Formula; Space group; Functional; Static relative permittivity
InMnReO6; C2/c; ML-r2SCAN+U and HSE06; 21
Bi2V4O13; Cmc2_1; ML-DFT (r2SCAN); 36
LiV3O8; P2_1/c; ML-r2SCANh; 20
Sr4BeSi3B2O14; P1; ML-DFT (r2SCAN); 8